ML-r2SCAN meta-GGA predicts that orthorhombic Cd₂In₆Te₁₁ (Cmc2₁) has an E_g (r2SCAN, no SOC) of 0.98 eV.
ML-r2SCAN meta-GGA gives monoclinic Al₄La₅ (C2/m) a largest principal plasma frequency of 2.46 eV.